Estimated by a model fitted to DFT

Within ML-estimated HSE06, a single N interstitial adjacent to a single Y atom replacing Hf in monoclinic HfO2 is found to have a fixed-charge binding energy (q = +3) of 0.71 eV.